| crystal | symmetry | theory | largest spin magnetic moment in an atom-centered sphere [μ_B] |
|---|---|---|---|
| Cu₂ZnSiS₄ | Amm2, orthorhombic | ML-r2SCAN | 0.55 |
| Ca₂FeAlAsO₃ | P4/nmm, tetragonal | ML-r2SCAN | 2.73 |
| Fe3V4Sn2 | P-3m1 | ML-r2SCAN | 2.57 |
| La2YMnSbS7 | P-1 | ML-r2SCAN | 4.24 |
| Ta₅V₄Fe | P4/mmm, tetragonal | ML-r2SCAN | 1.48 |
| Mg₄V₃O₇ | R3̄, rhombohedral | ML-r2SCAN+U | 2.17 |
| Ac₆Gd₃Si₃Au₃C₈ | Amm2, orthorhombic | ML-r2SCAN | 7.08 |
| YbCu | Pm3̄m, cubic | ML-r2SCAN | 0.27 |
| Cs₉Mn₃Cu₁₂Ni₂O₃₅ | I4̄, tetragonal | ML-r2SCAN+U | 2.26 |
| Mo3ThF7 | P3m1 | ML-r2SCAN+U+rVV10 | 1.68 |
| V₅P₆Sb | C2/m, monoclinic | ML-r2SCAN | 1.31 |
| Ga3CoTeRh2Au3 | P1 | ML-r2SCAN | 1.59 |
| V₈AlSn₂ | C2/m, monoclinic | ML-r2SCAN | 1.44 |
| CrTh₂N₃ | Immm, orthorhombic | ML-r2SCAN | 2.27 |
| Cr6RuSi | Pm-3 | ML-r2SCAN | 1.98 |
| CeAu₂Pb | Fm3̄m, cubic | ML-r2SCAN | 0.95 |
| RaMnTeO₆ | P3̄1c, trigonal | ML-r2SCAN+U | 2.67 |
| LiCaPuO₅ | C2/c, monoclinic | ML-r2SCAN | 1.01 |
| CuO10N4H4Te4Cl2 | P-1 | ML-r2SCAN+rVV10 | 0.65 |
| Mn₂Rh₃As | R3̄m, rhombohedral | ML-r2SCAN | 4.08 |
| Ni2TiIn | Fm-3m | ML-r2SCAN | 0.29 |
| Mn₃Al₂BW₃ | P6₃/mmc, hexagonal | ML-r2SCAN | 2.75 |
| MgCrSc₂ | P4/mmm, tetragonal | ML-r2SCAN | 3.38 |
| CoAlTe2 | P21/c | ML-r2SCAN+rVV10 | 1.29 |
| Ni₂Al₄Ir₅O₁₈ | Cccm, orthorhombic | ML-r2SCAN+U | 1.68 |
| Mg₂RhNi₉ | P4/mmm, tetragonal | ML-r2SCAN | 0.94 |
| RbNaCeBr₆ | P3̄1c, trigonal | ML-r2SCAN+rVV10 | 0.90 |
| NaNiCl₃ | Cmcm, orthorhombic | ML-r2SCAN+U | 1.70 |
| Ti₈VSn₂ | Immm, orthorhombic | ML-r2SCAN | 1.04 |
| Mg₄Al₇GaNi₈ | R3, rhombohedral | ML-r2SCAN | 0.30 |
| Hf₅VSb₂ | I4/mcm, tetragonal | ML-r2SCAN | 0.81 |
| Ba₂₄Mg₃Sb₆Os₅Pt | C2/m, monoclinic | ML-r2SCAN | 0.33 |